{"compound": "Rb2CrF6", "space_group": "No. 225", "method": "ML-r²SCAN+U", "vibrational free energy (1000 K) [meV/atom]": -355}
{"compound": "TaRh3", "space_group": "No. 59", "method": "ML-r²SCAN", "vibrational free energy (1000 K) [meV/atom]": -388}
{"compound": "Y2(PO4)(OH)", "space_group": "No. 62", "method": "ML-r²SCAN", "vibrational free energy (1000 K) [meV/atom]": -144}
{"compound": "oxygen", "space_group": "No. 152", "method": "ML-r²SCAN+rVV10", "vibrational free energy (1000 K) [meV/atom]": -181}
{"compound": "BaGd2NiO5", "space_group": "Immm", "method": "ML-r²SCAN+U", "vibrational free energy (1000 K) [meV/atom]": -299}
{"compound": "NbFe2ReSi", "space_group": "No. 14", "method": "ML-r²SCAN", "vibrational free energy (1000 K) [meV/atom]": -315}
{"compound": "Ba2SnIrO6", "space_group": "No. 14", "method": "ML-r²SCAN", "vibrational free energy (1000 K) [meV/atom]": -285}
{"compound": "ordered Cs0.875Li0.125Pb", "space_group": "No. 15", "method": "ML-r²SCAN", "vibrational free energy (1000 K) [meV/atom]": -648}
{"compound": "CaCuPtO6", "space_group": "No. 149", "method": "ML-r²SCAN", "vibrational free energy (1000 K) [meV/atom]": -214}
{"compound": "barium selenate", "space_group": "No. 64", "method": "ML-r²SCAN", "vibrational free energy (1000 K) [meV/atom]": -277}
{"compound": "PdTaO4", "space_group": "No. 15", "method": "ML-r²SCAN", "vibrational free energy (1000 K) [meV/atom]": -213}
{"compound": "NaNb2Ag3O2F10", "space_group": "No. 8", "method": "ML-r²SCAN", "vibrational free energy (1000 K) [meV/atom]": -345}